ML-r2SCAN meta-GGA predicts that LaAu10Pt2 [Fmmm] has a −Re(ε)/Im(ε) at a wavelength of 633 nm of 0.31.
ML-r2SCAN meta-GGA gives Ag3SiAl3Sn2 [P-62m, No. 189] a −Re(ε)/Im(ε) at a wavelength of 633 nm of 0.41.